Calculated results with some random noise added

Calculations on the Al_Zr-V_O complex in HfZrO4 (Pc) (an ordered alloy) with approximate HSE06 yield a binding energy with the Fermi level at mid-gap of 1.27 eV.